# Values estimated by a neural network for materials that may not exist

Calculations on a neutral O vacancy defect (VO) in La2BiO2 in Cmce (O-rich conditions) with ML-r²SCAN yield a defect formation enthalpy ΔH_f of 6.27 eV. Calculations on a neutral Nb vacancy defect (VNb) in NbTe2 in R-3m (Nb-rich conditions) with ML-r²SCAN yield a defect formation enthalpy ΔH_f of 2.51 eV. With ML-r²SCAN, we obtain for a neutral O vacancy defect (VO) in MgSiO3 in Cmcm (O-rich conditions) a defect formation enthalpy ΔH_f of 6.63 eV. Calculations on a neutral Rh vacancy defect (VRh) in MnRhNiGe in F-43m (Rh-rich conditions) with ML-r²SCAN yield a defect formation enthalpy ΔH_f of 0.47 eV. With ML-r²SCAN, we obtain for a neutral O vacancy defect (VO) in scheelite-type LaAsO4 (O-rich conditions) a defect formation enthalpy ΔH_f of 2.82 eV. With ML-r²SCAN, we obtain for a neutral Si vacancy in Sr2ZnSiS5 in Pnma (Si-rich) a defect formation enthalpy ΔH_f of 4.29 eV. With ML-r2SCAN+rVV10, we obtain for a neutral S vacancy defect (VS) in Ni2S3 in P21/m (S-rich conditions) a defect formation enthalpy ΔH_f of 1.17 eV. With ML-r2SCAN+rVV10, we obtain for a neutral Mg vacancy defect (VMg) in Mg12Sn2Se13S3 in Cm (Mg-rich conditions) a defect formation enthalpy ΔH_f of 4.78 eV. Calculations on a neutral Te vacancy defect (VTe) in Ni2GaTe3 in Cc (Te-rich conditions) with ML-r²SCAN yield a defect formation enthalpy ΔH_f of 2.41 eV. With ML-r2SCAN+rVV10, we obtain for a neutral Zn vacancy defect (VZn) in Th2PdZnGd2 in P-6m2 (Zn-rich conditions) a defect formation enthalpy ΔH_f of 1.49 eV. Calculations on a neutral C vacancy defect (VC) in Pr3NiC4 in C2/m (C-rich conditions) with ML-r²SCAN yield a defect formation enthalpy ΔH_f of 1.41 eV. With ML-r²SCAN, we obtain for a neutral O vacancy in LiGeAlO4 in I-4 (O-rich) a defect formation enthalpy ΔH_f of 4.54 eV. Calculations on a neutral S vacancy defect (VS) in Ca7Ga2S10 in P1 (S-rich conditions) with ML-r²SCAN yield a defect formation enthalpy ΔH_f of 2.91 eV. Calculations on a neutral N vacancy defect (VN) in Hf4AuC2N in R-3m (N-rich conditions) with ML-r²SCAN yield a defect formation enthalpy ΔH_f of 3.65 eV. With ML-r²SCAN, we obtain for a neutral Al vacancy defect (VAl) in NiZn2Al in P3m1 (Al-rich conditions) a defect formation enthalpy ΔH_f of 1.98 eV. Calculations on a neutral Ge vacancy defect (VGe) in UNi6Ge4 in P-6m2 (Ge-rich conditions) with ML-r²SCAN yield a defect formation enthalpy ΔH_f of 1.87 eV. With ML-r²SCAN, we obtain for a neutral S vacancy defect (VS) in Tl2Pd5S6 in P21/c (S-rich conditions) a defect formation enthalpy ΔH_f of 1.92 eV. Calculations on a neutral Hg vacancy defect (VHg) in CuHg2AlS4 in Pm (Hg-rich conditions) with ML-r²SCAN yield a defect formation enthalpy ΔH_f of 0.62 eV. With ML-r²SCAN, we obtain for a neutral Mg vacancy in BaMgGe in Pnma (Mg-rich) a defect formation enthalpy ΔH_f of 1.17 eV. With ML-r²SCAN, we obtain for a neutral N vacancy defect (VN) in Be4BC2N in R-3m (N-rich conditions) a defect formation enthalpy ΔH_f of 5.10 eV. With ML-r²SCAN, we obtain for a neutral O vacancy in La2Mo2O9 in P1 (O-rich) a defect formation enthalpy ΔH_f of 3.92 eV. Calculations on a neutral S vacancy defect (VS) in NiHf3S6 in R-3 (S-rich conditions) with ML-r²SCAN yield a defect formation enthalpy ΔH_f of 3.82 eV. With ML-r²SCAN, we obtain for a neutral S vacancy defect (VS) in CdS in R3m (S-rich conditions) a defect formation enthalpy ΔH_f of 2.88 eV. Calculations on a neutral Te vacancy defect (VTe) in NaBiTeS in F-43m (Te-rich conditions) with ML-r2SCAN+rVV10 yield a defect formation enthalpy ΔH_f of 2.04 eV. Calculations on a neutral Al vacancy in Mn4Al5Bi in P4/nmm (Al-rich) with ML-r²SCAN yield a defect formation enthalpy ΔH_f of 1.26 eV. With ML-r2SCAN+rVV10, we obtain for a neutral O vacancy defect (VO) in TaOBr2 in C2 (O-rich conditions) a defect formation enthalpy ΔH_f of 5.88 eV. Calculations on a neutral O vacancy in Tb3GaO6 in Cmc21 (O-rich) with ML-r2SCAN+rVV10 yield a defect formation enthalpy ΔH_f of 5.17 eV. With ML-r²SCAN, we obtain for a neutral O vacancy defect (Va_O) in LiLa12Sn2VO24 in R3 (O-rich conditions) a defect formation enthalpy ΔH_f of 4.05 eV. Calculations on a neutral Te vacancy defect (VTe) in CuGaGeTe4 in I-4 (Te-rich conditions) with ML-r2SCAN+rVV10 yield a defect formation enthalpy ΔH_f of 1.80 eV. With ML-r2SCAN+rVV10, we obtain for a neutral S vacancy defect (Va_S) in MgVS2 in Pm-3m (S-rich conditions) a defect formation enthalpy ΔH_f of 4.60 eV. With ML-r2SCAN+rVV10, we obtain for a neutral S vacancy in Zn5Te4S in I-4 (S-rich) a defect formation enthalpy ΔH_f of 3.85 eV. Calculations on a neutral Se vacancy defect (VSe) in K14Tl2Zn3Se39 in Pbcm (Se-rich conditions) with ML-HSE06+D3 yield a defect formation enthalpy ΔH_f of 0.28 eV.